These calculated values have been blurred a little, so none is exact

diamond cubic Si (Fd-3m), extra F atom between lattice sites paired with a single N atom replacing Si at nearest-neighbour distance | approximate HSE06 | binding energy, neutral complex from neutral partners: 2.24 eV
alpha-quartz SiO2 (P3221), As on Si's site next to As on Si's site | approximate HSE06 (remark: the host may rearrange around As_Si–As_Si(0)) | Fermi-level-dependent binding energy at mid-gap: 0.82 eV
monoclinic HfO2 (P21/c), Lu on Hf's site next to a vacancy of O | approximate HSE06 | energy gain upon Lu_Hf(-1) + v_O(-1) → Lu_Hf–v_O(-2): -0.22 eV
hexagonal GaN, boron at a gallium site paired with a beryllium atom occupying a gallium site | approximate HSE06 | Fermi-level-dependent binding energy at the valence band's top: 0.33 eV
monoclinic ZrO2, nearest-neighbor pair of scandium in place of one zirconium atom and aluminum in place of one zirconium atom | approximate HSE06 | binding energy (positive if they attract) (Al_Zr(-1) + Sc_Zr(-1) → Al_Zr–Sc_Zr(-2)): 0.13 eV
bixbyite In2O3, Si on In's site next to interstitial O | approximate HSE06 | pair binding energy for a Fermi level at the conduction band's bottom: 1.12 eV
α-Al2O3 (R-3c), Hf on Al's site next to Zr on Al's site | approximate HSE06 | energy lowering upon pairing, Hf_Al(0) + Zr_Al(0) → Hf_Al–Zr_Al(0): 1.43 eV